{"formula": "CdGa2Se4", "sg": "Fd-3m", "xc": "ML-r2SCAN meta-GGA", "shear elastic modulus [GPa]": 21.7}
{"formula": "C8H14CoO12", "sg": "R3m", "xc": "ML-r2SCAN+U", "shear elastic modulus [GPa]": 12.0}
{"formula": "orthorhombic Cu6Sn3PIr2", "sg": "Cmmm", "xc": "ML-r2SCAN meta-GGA", "shear elastic modulus [GPa]": 47.6}
{"formula": "Hf4ZrNb3Si4", "sg": "P-3", "xc": "ML-r2SCAN meta-GGA", "shear elastic modulus [GPa]": 95}
{"formula": "Sc2Rh3Bi", "sg": "R3m", "xc": "ML-r2SCAN meta-GGA", "shear elastic modulus [GPa]": 48.2}
{"formula": "MnNi2As2S10", "sg": "C2/m", "xc": "ML-r2SCAN+rVV10", "shear elastic modulus [GPa]": 24.4}
{"formula": "Hf4Sc6H5N3O2", "sg": "P3m1", "xc": "ML-r2SCAN meta-GGA", "shear elastic modulus [GPa]": 93}
{"formula": "ZrTa3Hg2Au4", "sg": "Cmmm", "xc": "ML-r2SCAN meta-GGA", "shear elastic modulus [GPa]": 37.6}
{"formula": "orthorhombic TaWN2", "sg": "Imm2", "xc": "ML-r2SCAN meta-GGA", "shear elastic modulus [GPa]": 226}
{"formula": "monoclinic LiNiVO4", "sg": "P2/c", "xc": "ML-r2SCAN+U", "shear elastic modulus [GPa]": 62}
{"formula": "orthorhombic Ca3In2Te4", "sg": "Ama2", "xc": "ML-r2SCAN+rVV10", "shear elastic modulus [GPa]": 20.3}
{"formula": "trigonal Na4Mg8In3Ni6Sn4Te6", "sg": "P3m1", "xc": "ML-r2SCAN meta-GGA", "shear elastic modulus [GPa]": 28.2}
{"formula": "Sr2MgRh2", "sg": "Immm", "xc": "ML-r2SCAN meta-GGA", "shear elastic modulus [GPa]": 25.3}
{"formula": "orthorhombic PrMg2Pd", "sg": "Cmcm", "xc": "ML-r2SCAN+rVV10", "shear elastic modulus [GPa]": 26.3}
{"formula": "trigonal La35Mg21CrNi5", "sg": "P3m1", "xc": "ML-r2SCAN+rVV10", "shear elastic modulus [GPa]": 16.1}
{"formula": "tetragonal Ni8In2Sb", "sg": "P4/mmm", "xc": "ML-r2SCAN meta-GGA", "shear elastic modulus [GPa]": 65}